Q: What does ML-r²SCAN give for monoclinic AgTiNbO5 (space group P2_1/c, no. 14)?
A: The K_0 is 109 GPa.

Q: What does ML-r²SCAN, quasi-harmonic to first order give for hexagonal BaZn6C4 (space group P6/mmm, no. 191)?
A: The mean linear thermal expansion coefficient at 300 K from r2SCAN is 14.4 ppm/°C.

Q: What does ML-r²SCAN+U and HSE06 give for tetragonal Ba2MgGe2O7 (space group P-42_1m, no. 113)?
A: The optical permittivity ε_opt is 2.89.

Q: What does an ML model of a learned potential give for amorphous Sb86Al10La4 oxide?
A: The ρ is 4.41 g/cm³.

Task: estimate the ML-r²SCAN+rVV10 result for amorphous silicon barium zirconium oxynitride (Ba/(Si+Ba+Zr) = 0.18, Zr/(Si+Ba+Zr) = 0.09, N/(N+O) = 0.36) (remark: a learned potential made the glass).
Answer: ρ 3.56 g/cm³

Q: What does ML-r²SCAN+rVV10 give for a-Zr0.7H0.27Hf0.03 (ρ = 1.746 g/cm³) (remark: a learned potential made the glass)?
A: The formation energy relative to the pure elements is -0.20 eV/atom.

Task: estimate the ML-PBEsol result for orthorhombic PrNi3Ge2 (space group Pmm2, no. 25).
Answer: ρ(300 K) 33.1 uOhm cm

Q: What does ML-r²SCAN give for MgHf2Pd4Ag (space group R-3m)?
A: The formation energy per atom is -0.65 eV/atom.

Q: What does ML-HSE06 give for triclinic Sc17TiIr6O36 (space group P1, no. 1)?
A: The optical permittivity ε_opt is 4.79.

Task: estimate the ML-HSE06+SOC result for the AlxGa1−xN (x = 0.5625)–In0.1875Al0.3125Ga0.5N heterointerface, coherently strained to (0001)-oriented AlN (remark: this method failed a lab check).
Answer: conduction-band edge of the second layer above that of the first layer -0.94 eV

Q: What does ML-r²SCAN give for orthorhombic Ti3O3N2 (space group Cmc2_1, no. 36)?
A: The m_h* is 1.71 m_0.

Q: What does ML-r²SCAN+rVV10 with HSE06 band edges give for F-43m SiGe(110) on P-4m2 InGaP2(112) [zincblende (110)], fit 3?
A: The valence-band edge of the film above that of the substrate is 0.63 eV.

Q: What does ML-r²SCAN+rVV10 give for a-S0.4Al0.31Se0.29 (remark: a learned potential made the glass)?
A: The formation energy relative to the pure elements is -0.81 eV/atom.

Task: estimate the ML-HSE06 result for the (021) surface of Cs3As9P2 (space group Pbcn) (from the bulk band edges).
Answer: ionization potential 4.27 eV

Task: estimate the ML-r²SCAN+rVV10 result for Tl2SnTe3 (space group C2/m).
Answer: m_h* 0.40 m_0

Q: What does ML-r²SCAN give for a rhombohedral YReNSeF2(11-20) slab (space group R-3m, no. 166)?
A: The ionization potential is 4.39 eV.